ML-r²SCAN+rVV10 with HSE06 band edges predicts that monolayer MoTe2 on TiS2 (remark: this method failed a lab check) has an n-type Schottky barrier of 1.42 eV.

ML-r²SCAN+rVV10 with HSE06 band edges predicts that the lead iodide monolayer/molybdenum(110) interface (remark: this method failed a lab check) has an n-type Schottky barrier of 1.05 eV.

ML-r²SCAN+rVV10 with HSE06 band edges predicts that the WSSe monolayer (S side down)/rhodium(111) interface (remark: this method failed a lab check) has an n-type Schottky barrier of 0.80 eV.

ML-r²SCAN+rVV10 with HSE06 band edges gives the indium monoselenide monolayer/molybdenum(111) interface (remark: this method failed a lab check) an n-type Schottky barrier of 1.00 eV.

ML-r²SCAN+rVV10 with HSE06 band edges gives the antimonene monolayer/titanium diselenide interface (remark: this method failed a lab check) an n-type Schottky barrier of 1.59 eV.

ML-r²SCAN+rVV10 with HSE06 band edges predicts that the tin disulfide monolayer/ruthenium(10-10) interface (remark: this method failed a lab check) has an n-type Schottky barrier of 0.83 eV.

ML-r²SCAN+rVV10 with HSE06 band edges predicts that monolayer MoS2 on Ti(0001) (remark: this method failed a lab check) has an n-type Schottky barrier of 0.88 eV.

ML-r²SCAN+rVV10 with HSE06 band edges predicts that the gallium(II) sulfide monolayer/zirconium carbide (100) interface (remark: this method failed a lab check) has an n-type Schottky barrier of 0.35 eV.